Approximate values: calculated results with some random noise added.

For In0.3125Ga0.6875As/InP on InP(001), the approximate HSE06 with spin–orbit coupling hole barrier from the first layer into the second is 0.39 eV.
Applied to substitutional Si on the Ge site at the GaAs/Ge(001) interface (1.55×10¹⁴/cm²), approximate DFT-HSE06 gives the energy relative to the main interface site (in place of Ge, in the interior of Ge) as 0.11 eV.
The short answer is that the approximate DFT-HSE06 transition level above valence band (+2/0) for the (Te_P + H_i) complex in zinc blende GaP (F-43m) (remark: Te_P–H_i(+2) is lower with its parts further apart) is 0.9 eV.
The shift of the band offsets (Al0.25Ga0.75As less GaAs) that approximate DFT-r2SCAN assigns to substitutional Sb on the As site at the Al0.25Ga0.75As/GaAs(001) interface (1.56×10¹⁴/cm²) is about 0.0 eV.
We consider the Si0.75Ge0.25/Si(001) heterostructure with an interfacial Ge or Si atom replaced by Zn (1.69×10¹⁴/cm²) (remark: the alloy is an ordered stand-in), for which the approximate DFT-HSE06 segregation energy (from the interior of Si0.75Ge0.25) is 0.04 eV.
[approximate DFT-r2SCAN] The solute-vacancy binding energy (positive if they attract) for vacancy-assisted diffusion of substitutional Nb on Ti sites in Ti (P63/mmc, hcp) is about 0.1 eV.
For O_As or O_P at the In0.5Ga0.5As/InP(001) interface (1.43×10¹⁴/cm²), approximate DFT-HSE06 gives the partition energy (inside In0.5Ga0.5As less inside InP) as 0.12 eV.
Entry for the (C_O + Fe_Ga) complex in monoclinic Ga2O3: approximate DFT-HSE06 binding energy (positive if they attract) (C_O(0) + Fe_Ga(0) → C_O–Fe_Ga(0)) = about -0.59 eV.
At the approximate DFT-r2SCAN level, the migration barrier (along [0 1 0]) for migration of the Mn interstitial in InGaZnO4 (indium gallium zinc oxide) (P2/m, ordered crystalline, q=+2, unpaired electrons: 5) (remark: In r2SCAN a form with the displaced host atom further from the guest, or the host further rearranged, lies up to 0.4 eV below the lowest compact form) is about 0.50 eV.
This section concerns an interstitial oxygen impurity at the film-substrate interface of GaP on Si(001) (0.84×10¹⁴/cm²), whose segregation energy (from the interior of GaP) in approximate DFT-r2SCAN is -1.57 eV.
Within the approximate DFT-HSE06 approximation, the binding energy (positive if they attract) (between neutral defects) for the (F_O + Mg_Al) complex in theta-Al2O3 takes the value about 6.4 eV.
The value we adopt for the approximate DFT-HSE06 migration barrier (within the (0 0 1) plane) of Hf migration by the interstitial mechanism in SiC (P63mc, 4H, charge 0) (remark: The lowest form's or the saddle's largest moves, in the smaller cell and then in HSE06, add up to over 0.8 Å, so HSE06's value is less sure) is 2.3 eV.
Approximate DFT-HSE06 puts the migration barrier (along [1 1 0]) for migration of the La interstitial in HfO2 (hafnium oxide) (P21/c, monoclinic, q=+3) (remark: In r2SCAN a form with the displaced host atom further from the guest, or the host further rearranged, lies up to 0.1 eV below the lowest compact form) at 2.24 eV.
